{"formula": "platinum indium tantalum oxide PtInTaO₆", "sg": "P4₂nm", "xc": "ML-r²SCAN", "cohesive energy Ec including the spin-orbit interaction [eV per atom]": 5.5}
{"formula": "SiSc7", "sg": "Fm-3m", "xc": "ML-r²SCAN", "cohesive energy Ec including the spin-orbit interaction [eV per atom]": 4.2}
{"formula": "Ca₄ReP₅W₃N₆", "sg": "I4", "xc": "ML-r²SCAN", "cohesive energy Ec including the spin-orbit interaction [eV per atom]": 5.4}
{"formula": "Cs₆LiY₃In₂I₁₈", "sg": "P3", "xc": "ML-r2SCAN+rVV10", "cohesive energy Ec including the spin-orbit interaction [eV per atom]": 3.0}
{"formula": "Tl₂SbAsPbS₆", "sg": "C2", "xc": "ML-r2SCAN+rVV10", "cohesive energy Ec including the spin-orbit interaction [eV per atom]": 3.0}
{"formula": "intermetallic Y₅NbPd₂Pb₅", "sg": "P6₃/mcm", "xc": "ML-r²SCAN", "cohesive energy Ec including the spin-orbit interaction [eV per atom]": 4.1}
{"formula": "niobium molybdenum indium boride NbMoInB₂", "sg": "P312", "xc": "ML-r2SCAN+rVV10", "cohesive energy Ec including the spin-orbit interaction [eV per atom]": 6.0}
{"formula": "intermetallic Al₄AgZn₅", "sg": "P4/mmm", "xc": "ML-r²SCAN", "cohesive energy Ec including the spin-orbit interaction [eV per atom]": 2.4}
{"formula": "scandium platinum palladium germanide Sc₂PtPd₃Ge₄", "sg": "P4̄m2", "xc": "ML-r²SCAN", "cohesive energy Ec including the spin-orbit interaction [eV per atom]": 4.7}
{"formula": "intermetallic CrAu₄Zn₃", "sg": "R3̄m", "xc": "ML-r²SCAN", "cohesive energy Ec including the spin-orbit interaction [eV per atom]": 3.0}
{"formula": "C8H20BiCuI5N", "sg": "P-1", "xc": "ML-r2SCAN+rVV10", "cohesive energy Ec including the spin-orbit interaction [eV per atom]": 3.6}
{"formula": "SbBi", "sg": "P6₃/mmc", "xc": "ML-r²SCAN", "cohesive energy Ec including the spin-orbit interaction [eV per atom]": 2.1}
{"formula": "yttrium nickel aluminum germanide Y₂Ni₃AlGe₄", "sg": "Cm", "xc": "ML-r²SCAN", "cohesive energy Ec including the spin-orbit interaction [eV per atom]": 4.7}
{"formula": "Ca₂Co₂AgTe₂B₄", "sg": "R3̄m", "xc": "ML-r²SCAN", "cohesive energy Ec including the spin-orbit interaction [eV per atom]": 4.5}
{"formula": "La₇AsS₅", "sg": "Cmcm", "xc": "ML-r2SCAN+rVV10", "cohesive energy Ec including the spin-orbit interaction [eV per atom]": 5.8}
{"formula": "Ni4RuAu4", "sg": "I4/mmm", "xc": "ML-r²SCAN", "cohesive energy Ec including the spin-orbit interaction [eV per atom]": 4.2}
{"formula": "LaZrFe10", "sg": "Pmmm", "xc": "ML-r²SCAN", "cohesive energy Ec including the spin-orbit interaction [eV per atom]": 4.6}
{"formula": "ordered Cs₀.₅Rb₀.₅ClF₄", "sg": "I4̄", "xc": "ML-r²SCAN", "cohesive energy Ec including the spin-orbit interaction [eV per atom]": 2.4}
{"formula": "intermetallic Zn₂IrCu", "sg": "Cmmm", "xc": "ML-r²SCAN", "cohesive energy Ec including the spin-orbit interaction [eV per atom]": 3.5}
{"formula": "MoVMn2Fe2Al2", "sg": "P-4m2", "xc": "ML-r²SCAN", "cohesive energy Ec including the spin-orbit interaction [eV per atom]": 4.3}
{"formula": "Cr2Mn2Ir3Pt", "sg": "P-1", "xc": "ML-r²SCAN", "cohesive energy Ec including the spin-orbit interaction [eV per atom]": 5.1}
{"formula": "scandium iridium ruthenium silicide Sc₃IrRu₃Si₂", "sg": "P6̄2m", "xc": "ML-r²SCAN", "cohesive energy Ec including the spin-orbit interaction [eV per atom]": 6.0}
{"formula": "Fe(BrO₃)₃", "sg": "P6₃", "xc": "ML-r²SCAN", "cohesive energy Ec including the spin-orbit interaction [eV per atom]": 2.9}
{"formula": "CsNiHfSe₂S", "sg": "P2/m", "xc": "ML-r²SCAN", "cohesive energy Ec including the spin-orbit interaction [eV per atom]": 4.5}
{"formula": "intermetallic Pd₂Cu₃", "sg": "I4/mmm", "xc": "ML-r²SCAN", "cohesive energy Ec including the spin-orbit interaction [eV per atom]": 4.1}
{"formula": "Zr₅Nb₆Al₃Ge₂Pd", "sg": "Pm", "xc": "ML-r²SCAN", "cohesive energy Ec including the spin-orbit interaction [eV per atom]": 5.7}
{"formula": "intermetallic Ti₂AlZnW₂", "sg": "I23", "xc": "ML-r²SCAN", "cohesive energy Ec including the spin-orbit interaction [eV per atom]": 5.0}
{"formula": "intermetallic Ta₃SnMg₂", "sg": "P6₃/mmc", "xc": "ML-r²SCAN", "cohesive energy Ec including the spin-orbit interaction [eV per atom]": 4.7}
{"formula": "Zr3Al2SnSi", "sg": "Imm2", "xc": "ML-r²SCAN", "cohesive energy Ec including the spin-orbit interaction [eV per atom]": 5.1}
{"formula": "lanthanum bismuth antimonide La₂BiSb₄", "sg": "P4̄m2", "xc": "ML-r2SCAN+rVV10", "cohesive energy Ec including the spin-orbit interaction [eV per atom]": 3.9}
{"formula": "Ba2TiIrO6", "sg": "C2/m", "xc": "ML-r²SCAN", "cohesive energy Ec including the spin-orbit interaction [eV per atom]": 5.8}
{"formula": "barium yttrium iridium oxide Ba₂YIr₃O₁₂", "sg": "R3̄m", "xc": "ML-r²SCAN", "cohesive energy Ec including the spin-orbit interaction [eV per atom]": 5.2}